At the ML-r2SCAN+rVV10 level, a film of Au(001) on NaF(001) (remark: this method failed a lab check) shows an interface separation energy of 0.41 J/m^2.